Machine-learning estimates for materials that may not exist (not calculations).

ML-r2SCAN+rVV10 with HSE06 band edges run on R-3m TlErS₂(0001)/F-43m TiPtSn(110) junction (remark: 4f levels left out) finished: valence band offset ΔEv (positive if lower in TiPtSn) = -0.28 eV
ML-r2SCAN+rVV10 with HSE06 band edges run on I23 Bi12SiO20(100) on I-42d CuInS2(110) finished: valence band offset ΔEv (positive if lower in CuInS₂) = -1.66 eV
ML-r2SCAN+rVV10 with HSE06 band edges run on I-42d CuAlTe2(001) on F-43m Li2AgSb(110) finished: valence band offset ΔEv (positive if lower in Li₂AgSb) = -1.10 eV
ML-r2SCAN+rVV10 with HSE06 band edges run on Immm RbO(011)/Fm-3m rubidium telluride (110) junction finished: valence band offset ΔEv (positive if lower in Rb₂Te) = 0.50 eV
ML-r2SCAN+rVV10 with HSE06 band edges run on Fm-3m lanthanum nitride (100)/C2/m gallium oxide (100) junction finished: valence band offset ΔEv (positive if lower in Ga₂O₃) = 3.27 eV
ML-r2SCAN+rVV10 with HSE06 band edges run on I41/amd Mg2NF(001) on P63mc GaN(11-20) finished: valence band offset ΔEv (positive if lower in GaN) = -0.32 eV
ML-r2SCAN+rVV10 with HSE06 band edges run on I4/mmm Ba₄Sb₂O(001)/P2/c gadolinium tantalate (001) junction (remark: 4f levels left out) finished: valence band offset ΔEv (positive if lower in GdTaO₄) = 4.35 eV
ML-r2SCAN+rVV10 with HSE06 band edges run on C2/c lutetium niobate (010)/P6₃/mmc barium nickelate (10-10) junction finished: valence band offset ΔEv (positive if lower in BaNiO₃) = -1.24 eV
ML-r2SCAN+rVV10 with HSE06 band edges run on Cmce potassium peroxide (010)/Cmce BaB₂Se₆(001) junction finished: valence band offset ΔEv (positive if lower in BaB₂Se₆) = 1.12 eV
ML-r2SCAN+rVV10 with HSE06 band edges run on Fm-3m PbSe(100) on Fm-3m CeO2(111) finished: valence band offset ΔEv (positive if lower in CeO₂) = 2.65 eV
ML-r2SCAN+rVV10 with HSE06 band edges run on Pnma calcium manganite (010)/P4/nmm lanthanum copper oxysulfide (001) junction, lattice match 3 finished: valence band offset ΔEv (positive if lower in LaCuOS) = -1.41 eV
ML-r2SCAN+rVV10 with HSE06 band edges run on Fm-3m Xe(111) on Fd-3m Si(111) finished: valence band offset ΔEv (positive if lower in Si) = -3.08 eV
ML-r2SCAN+rVV10 with HSE06 band edges run on R-3m yttrium oxyfluoride (0001)/R-3 antimony triiodide (0001) junction finished: valence band offset ΔEv (positive if lower in SbI₃) = -1.15 eV
ML-r2SCAN+rVV10 with HSE06 band edges run on P-62m CaAgP(10-10)/Fm-3m zirconia(111) junction finished: valence band offset ΔEv (positive if lower in ZrO₂) = 4.25 eV
ML-r2SCAN+rVV10 with HSE06 band edges run on P-4m2 AlInAs₂(112) [zincblende (110)]/Pa-3 MgSe₂(100) junction finished: valence band offset ΔEv (positive if lower in MgSe₂) = 0.60 eV
ML-r2SCAN+rVV10 with HSE06 band edges run on Pnna BiNbO4(010) on R-3c Al2O3(01-12) finished: valence band offset ΔEv (positive if lower in Al₂O₃) = 0.43 eV